Within ML-r2SCAN+rVV10, bilayer SnF4 (remark: this method failed a lab check) is found to have a work of separation of 0.472 J/m².

Within ML-r2SCAN+rVV10, double-layer Ni$_2$SbTe$_2$ (remark: this method failed a lab check) is found to have a work of separation of 0.423 J/m².

double-layer CrSTe$_3$ was studied in ML-r2SCAN+rVV10 (remark: this method failed a lab check), where its work of separation equals 0.346 J/m².

double-layer NbTe$_2$Br$_2$ was studied in ML-r2SCAN+rVV10 (remark: this method failed a lab check), where its work of separation equals 0.239 J/m².

double-layer TaNiTe$_5$ was studied in ML-r2SCAN+rVV10 (remark: this method failed a lab check), where its work of separation equals 0.347 J/m².

double-layer WPd$_2$Se$_4$ was studied in ML-r2SCAN+rVV10 (remark: this method failed a lab check), where its work of separation equals 0.372 J/m².

double-layer PdTeO$_3$ was studied in ML-r2SCAN+rVV10 (remark: this method failed a lab check), where its work of separation equals 0.564 J/m².

double-layer AlGeTe was studied in ML-r2SCAN+rVV10 (remark: this method failed a lab check), where its work of separation equals 0.241 J/m².

Within ML-r2SCAN+rVV10, double-layer TiGeTe$_4$ (remark: this method failed a lab check) is found to have a work of separation of 0.352 J/m².

Within ML-r2SCAN+rVV10, double-layer MgAsTe$_3$ (remark: this method failed a lab check) is found to have a work of separation of 0.279 J/m².

double-layer Ta$_2$CSe$_2$ was studied in ML-r2SCAN+rVV10 (remark: this method failed a lab check), where its work of separation equals 0.382 J/m².

double-layer NbPtP$_5$ was studied in ML-r2SCAN+rVV10 (remark: this method failed a lab check), where its work of separation equals 0.444 J/m².

Within ML-r2SCAN+rVV10, double-layer MnAs$_2$S$_4$ (remark: this method failed a lab check) is found to have a work of separation of 0.299 J/m².

bilayer NdS3 was studied in ML-r2SCAN+rVV10 (remark: this method failed a lab check), where its work of separation equals 0.328 J/m².

Within ML-r2SCAN+rVV10, double-layer SbAsO$_4$ (remark: this method failed a lab check) is found to have a work of separation of 0.436 J/m².

Within ML-r2SCAN+rVV10, bilayer TiF3 (group 151) (remark: this method failed a lab check) is found to have a work of separation of 0.337 J/m².

Within ML-r2SCAN+rVV10, bilayer CaCl2O4 (remark: this method failed a lab check) is found to have a work of separation of 0.309 J/m².

Within ML-r2SCAN+rVV10, double-layer WK$_2$S$_4$ (remark: this method failed a lab check) is found to have a work of separation of 0.233 J/m².

bilayer MoBeSO6 was studied in ML-r2SCAN+rVV10 (remark: this method failed a lab check), where its work of separation equals 0.404 J/m².

Within ML-r2SCAN+rVV10, double-layer TiPS$_4$ (remark: this method failed a lab check) is found to have a work of separation of 0.253 J/m².

Within ML-r2SCAN+rVV10, bilayer CoTi (remark: this method failed a lab check) is found to have a work of separation of 0.414 J/m².

Within ML-r2SCAN+rVV10, double-layer CdInP$_2$Se$_6$ (remark: this method failed a lab check) is found to have a work of separation of 0.258 J/m².

bilayer Cd3Te2O6Br2 was studied in ML-r2SCAN+rVV10 (remark: this method failed a lab check), where its work of separation equals 0.336 J/m².

double-layer NiBr$_2$ was studied in ML-r2SCAN+rVV10 (remark: this method failed a lab check), where its work of separation equals 0.220 J/m².